| Compound | Method | Remark | Electron barrier [eV] |
|---|---|---|---|
| Td-WTe₂(001) on a tetragonal ZrO₂(001) substrate, coincidence cell 3 | ML-r2SCAN+rVV10 with HSE06 band edges | this method failed a lab check | 1.7 |
| rhombohedral Y₂C(101̄4) on a rock-salt HoN(100) substrate | ML-r2SCAN+rVV10 with HSE06 band edges | this method failed a lab check; 4f levels left out | -0.3 |
| hexagonal WC(112̄0) on an α-SrTa₂O₆(100) substrate | ML-r2SCAN+rVV10 with HSE06 band edges | this method failed a lab check | 0.5 |
| tetragonal CoPt(101) on an orthorhombic Si₂CN₄(100) substrate | ML-r2SCAN+rVV10 with HSE06 band edges | this method failed a lab check | 3.5 |
| bcc Nb(110) on a cubic MgS(100) substrate | ML-r2SCAN+rVV10 with HSE06 band edges | this method failed a lab check | 0.4 |
| orthorhombic Pd₇Se₄(010) on a cubic PbSe(100) substrate | ML-r2SCAN+rVV10 with HSE06 band edges | this method failed a lab check | 0.1 |
| hexagonal V₂AlC(0001) on a matlockite-type PbBrF(001) substrate | ML-r2SCAN+rVV10 with HSE06 band edges | this method failed a lab check | 0.5 |
| Fd-3m HfMo2(100) on P43212 Y2Ge2O7(001) | ML-r2SCAN+rVV10 with HSE06 band edges | this method failed a lab check | 1.0 |
| tetragonal V₈N(100) on a rhombohedral RbErS₂(0001) substrate | ML-r2SCAN+rVV10 with HSE06 band edges | this method failed a lab check; 4f levels left out | 2.9 |
| cubic Pd₃Sn(110) on a zinc-blende AlSb(100) substrate | ML-r2SCAN+rVV10 with HSE06 band edges | this method failed a lab check | 1.1 |
| cubic VN(100) on a trirutile MgSb₂O₆(100) substrate | ML-r2SCAN+rVV10 with HSE06 band edges | this method failed a lab check | -0.1 |
| hexagonal MgB₂(0001) on a tetragonal Ga₂Te₅(100) substrate | ML-r2SCAN+rVV10 with HSE06 band edges | this method failed a lab check | 0.9 |
| fcc Cu(100) on a pyrite-type PtAs₂(100) substrate | ML-r2SCAN+rVV10 with HSE06 band edges | this method failed a lab check | 0.3 |
| hexagonal ZrNi₃(101̄0) on a triclinic Ca₂V₂O₇(001) substrate | ML-r2SCAN+rVV10 with HSE06 band edges | this method failed a lab check | 0.6 |
| P6222 NbGe2(0001) on I-42d MgGeP2(001) | ML-r2SCAN+rVV10 with HSE06 band edges | this method failed a lab check | 1.2 |
| cubic RuAl(111) on a hexagonal MoSe₂(0001) substrate | ML-r2SCAN+rVV10 with HSE06 band edges | this method failed a lab check | 0.6 |
| tetragonal Sr₂Nb₅O₉(001) on a cubic Cu₃TaSe₄(100) substrate | ML-r2SCAN+rVV10 with HSE06 band edges | this method failed a lab check | 0.4 |
| cubic ScSe(100) on a rhombohedral In₆WO₁₂(112̄0) substrate | ML-r2SCAN+rVV10 with HSE06 band edges | this method failed a lab check | -0.1 |
| bcc Nb(110) on a cubic BaS(100) substrate | ML-r2SCAN+rVV10 with HSE06 band edges | this method failed a lab check | 0.1 |
| B2 HoMg(100) on a 4H SiC(101̄0) substrate | ML-r2SCAN+rVV10 with HSE06 band edges | this method failed a lab check; 4f levels left out | 1.7 |
| tetragonal NbPd₃(112) on an orthorhombic BaPdS₂(110) substrate | ML-r2SCAN+rVV10 with HSE06 band edges | this method failed a lab check | 0.0 |
| hexagonal C(0001) on a hexagonal ZnO(112̄0) substrate | ML-r2SCAN+rVV10 with HSE06 band edges | this method failed a lab check | 0.5 |
| Heusler Co₂FeGa(110) on a hexagonal BN(0001) substrate | ML-r2SCAN+rVV10 with HSE06 band edges | this method failed a lab check | 2.9 |
| delafossite PtCoO₂(011̄2) on a rhombohedral BiAlO₃(112̄0) substrate | ML-r2SCAN+rVV10 with HSE06 band edges | this method failed a lab check | 1.2 |
| bcc Mo(111) on a cubic InP(110) substrate | ML-r2SCAN+rVV10 with HSE06 band edges | this method failed a lab check | 0.4 |
| Fm-3m PtIn2(111) on Pnma GeSe(100) | ML-r2SCAN+rVV10 with HSE06 band edges | this method failed a lab check | 0.7 |
| rutile RuO₂(100) on an orthorhombic YBO₃(100) substrate | ML-r2SCAN+rVV10 with HSE06 band edges | this method failed a lab check | 4.5 |
| marcasite-type CuSe₂(101) on a hexagonal AlN(101̄0) substrate | ML-r2SCAN+rVV10 with HSE06 band edges | this method failed a lab check | 3.4 |
| fcc Al(100) on a monoclinic ScTaO₄(110) substrate, coincidence cell 2 | ML-r2SCAN+rVV10 with HSE06 band edges | this method failed a lab check | 1.0 |
| Fm-3m Rh(110) on R-3m Ba2NF(10-14) | ML-r2SCAN+rVV10 with HSE06 band edges | this method failed a lab check | 0.6 |
| Fm-3m Cu(100) on R-3c CaCO3(10-14) | ML-r2SCAN+rVV10 with HSE06 band edges | this method failed a lab check | 3.3 |
| cubic SrTl(110) on a cubic BP(110) substrate | ML-r2SCAN+rVV10 with HSE06 band edges | this method failed a lab check | 1.3 |